Neural-network predictions for possibly hypothetical materials.

Q: What does ML-r2SCAN give for amorphous SiO2/HfO2 with an oxide layer of 50% Ba and 50% Po (remark: a learned potential made the glass; this method failed a lab check; the HfO2 is largely crystalline)?
A: The threshold voltage shift ΔV$_{th}$ is -1.226 V.

Task: estimate the ML-rev-vdW-DF2 result for orthorhombic Zr$_2$BN in Cmcm, orthorhombic.
Answer: predicted energy band gap 0.00 eV

Q: What does ML-r2SCAN give for crystalline NbPdC2 on amorphous Al2O3 (remark: a learned potential made the glass)?
A: The unrelaxed work of separation is 1.01 J/m2.

Task: estimate the ML-r²SCAN+rVV10 result for the (0001) surface plane of trigonal Zr$_2$O in P$\bar{3}$1m, trigonal.
Answer: work function φ 4.05 eV

Q: What does an ML model of a learned potential give for amorphous Si–Sb–Se–S (14 at.% Si, 10 at.% Sb, 54 at.% Se and 22 at.% S)?
A: The mass density ρ$_m$ is 3.53 g cm⁻³.

Task: estimate the ML-r²SCAN with HSE06 band edges result for Mg on Al's site in Li7Mg7AlP8 in F-43m (in the growth that favours it most) (remark: further charges may be stable).
Answer: E$_{form}$ (E$_F$ at midgap) 0.21 eV

Task: estimate the ML-r2SCAN result for a single scandium impurity atom in tetragonal gallium (Ga) in I4/mmm, tetragonal.
Answer: enthalpy of solution from the pure element -1.45 eV

Task: estimate the ML-r²SCAN+rVV10 result for the (010) surface of La7TeI9 in P-1.
Answer: work function φ 2.95 eV

Task: estimate the ML-HSE06 with spin–orbit coupling result for the junction between AlAs$_{0.0625}$Sb$_{0.9375}$ and Zn$_{0.8125}$Mg$_{0.1875}$Se$_{0.8125}$Te$_{0.1875}$ on In$_{0.25}$Ga$_{0.75}$As(001) (remark: this method failed a lab check).
Answer: electron barrier from the first layer into the second layer -0.15 eV

Q: What does ML-r²SCAN+rVV10 give for amorphous silicon gallium lithium calcium oxide (Ga/(Si+Ga+Li+Ca) = 0.13, Li/(Si+Ga+Li+Ca) = 0.1, Ca/(Si+Ga+Li+Ca) = 0.05) (remark: a learned potential made the glass)?
A: The Young's modulus of elasticity is 65 GPa.

Task: estimate the ML-r²SCAN with HSE06 band edges result for a S atom occupying a P lattice site ($\mathrm{S_{P}}$) in monoclinic IrSbP in P2$_1$/c, monoclinic (remark: further charges may be stable).
Answer: trap level E$_t$ − E$_v$ (0/-) 1.11 eV

Task: estimate the ML-r2SCAN result for Ti2In5Si5 in P6/m.
Answer: bare plasma frequency ω$_{pl}$ 3.21 eV

Q: What does ML-r²SCAN+rVV10 give for amorphous SiLiZrZnON (21 at.% Si, 10.9 at.% Li, 5.9 at.% Zr, 4.2 at.% Zn, 47.6 at.% O and 10.5 at.% N) (remark: a learned potential made the glass)?
A: The Young's modulus of elasticity is 97 GPa.

Q: What does ML-r2SCAN give for the (11$\bar{2}$1) surface plane of trigonal Hg$_2$TeS in P3m1, trigonal?
A: The surface energy is 0.16 J/m2.

Task: estimate the ML-r²SCAN with HSE06's shift result for amorphous bismuth indium lanthanum oxide (Bi$_{0.46}$In$_{0.28}$La$_{0.26}$O$_{1.5}$) (remark: a learned potential made the glass; this method failed a lab check).
Answer: predicted optical band gap (Tauc) 3.20 eV

Task: estimate the ML model of a learned potential result for amorphous Si63Al25Sc12 oxide.
Answer: mass density ρ$_m$ 2.45 g cm⁻³